Surrogate-model predictions

In(110) (I4/mmm) grown on ZrB12(100) (Fm-3m)
functional: ML-estimated r2SCAN+rVV10
W_sep: 2.04 J/m^2

CuTe(001) (Pmmn) grown on BeSe(110) (F-43m)
functional: ML-estimated r2SCAN+rVV10
remark: this method failed a lab check: work of separation
W_sep: 0.21 J/m^2

ZnS(110) (F-43m) grown on SrCaSn(100) (Pnma)
functional: ML-estimated r2SCAN+rVV10
W_sep: 0.89 J/m^2

Ca(111) (Fm-3m) grown on AlP(111)B (F-43m)
functional: ML-estimated r2SCAN+rVV10
remark: this method failed a lab check: work of separation
W_sep: 2.25 J/m^2

F-43m YNiBi(110) on P-4m2 HgCdTe2(112) [zincblende (110)]
functional: ML-estimated r2SCAN+rVV10
W_sep: 1.53 J/m^2

YPd3(110) (Pm-3m) grown on Mo3Ga(110) (Pm-3n)
functional: ML-estimated r2SCAN+rVV10
W_sep: 4.36 J/m^2

I-42d ZnGeAs2(110) on Pnma Sr2Sn(001)
functional: ML-estimated r2SCAN+rVV10
W_sep: 1.28 J/m^2

Ba(110)/TaSi2(0001)
functional: ML-estimated r2SCAN+rVV10
remark: this method has passed no lab check, and failed one on pairs that react
W_sep: 1.99 J/m^2

Pnnm CrB4(101) on Fm-3m Ac(100)
functional: ML-estimated r2SCAN+rVV10
W_sep: 2.95 J/m^2

WC(11-20) (P-6m2) grown on SiO2(100) (P41212)
functional: ML-estimated r2SCAN+rVV10
remark: this method failed a lab check: work of separation
W_sep: 2.86 J/m^2

MnPt(001) (P4/mmm) grown on Yb(100) (Fm-3m)
functional: ML-estimated r2SCAN+rVV10
W_sep: 2.74 J/m^2

Ta2C(10-10) (P-3m1) grown on CuTe(001) (Pmmn)
functional: ML-estimated r2SCAN+rVV10
W_sep: 2.52 J/m^2

ThNi2(0001) (P6/mmm) grown on Ca(111) (Fm-3m)
functional: ML-estimated r2SCAN+rVV10
W_sep: 3.14 J/m^2

Ta5Si3(101) (I4/mcm) grown on PtCoO2(0001) (R-3m)
functional: ML-estimated r2SCAN+rVV10
W_sep: 6.52 J/m^2

Mo3B2(110) (P4/mbm) grown on MoS2(0001) (P63/mmc)
functional: ML-estimated r2SCAN+rVV10
remark: this method failed a lab check: work of separation
W_sep: 1.67 J/m^2

ZnV2O6(001) (C2/m) grown on BeAl2O4(100) (Pnma)
functional: ML-estimated r2SCAN+rVV10
W_sep: 2.34 J/m^2

Fm-3m ScSe(100) on P4/nmm InBi(001)
functional: ML-estimated r2SCAN+rVV10
W_sep: 0.52 J/m^2

NiAl(110) (Pm-3m) grown on Cu2S(100) (P43212)
functional: ML-estimated r2SCAN+rVV10
remark: this method failed a lab check: work of separation
W_sep: 1.11 J/m^2

Hf(0001) (P63/mmc) grown on ZrB2(11-20) (P6/mmm)
functional: ML-estimated r2SCAN+rVV10
W_sep: 4.78 J/m^2

Co2FeSi(110) (Fm-3m) grown on NaInSe2(10-14) (R-3m)
functional: ML-estimated r2SCAN+rVV10
remark: this method failed a lab check: work of separation
W_sep: 1.22 J/m^2

P6/mmm MgB2(0001) on R-3m Ti8C5(01-15)
functional: ML-estimated r2SCAN+rVV10
W_sep: 5.09 J/m^2

P-3m1 Co2AlSi2(11-20) on Pna21 BiInO3(100)
functional: ML-estimated r2SCAN+rVV10
remark: this method failed a lab check: work of separation
W_sep: 1.72 J/m^2

ErSb(100) (Fm-3m) grown on RbCl(100) (Fm-3m)
functional: ML-estimated r2SCAN+rVV10
remark: this method failed a lab check: work of separation
W_sep: 0.28 J/m^2

Fm-3m Ni(100) on Fm-3m Rb2SnCl6(100)
functional: ML-estimated r2SCAN+rVV10
remark: this method failed a lab check: work of separation
W_sep: 0.4 J/m^2